Values estimated by a neural network for possibly hypothetical materials (not calculations)

compound, symmetry, theory, γ_surf [J/m^2]
MgFe2CO4(10-14) surface, R-3m, ML-r2SCAN, 0.58
NbGaPd(131) surface, Cmcm, ML-r²SCAN+rVV10, 2.09
ScCo2Al(110) surface, Fm-3m, ML-r2SCAN, 2.04
FeCo6SnGeOs(01-12) surface, R3m, ML-r2SCAN, 1.80